lead mercury fluoride PbHg2F6 in Cmce / ML-r²SCAN shifted to the HSE06 gap / refractive index at 589 nm 1.88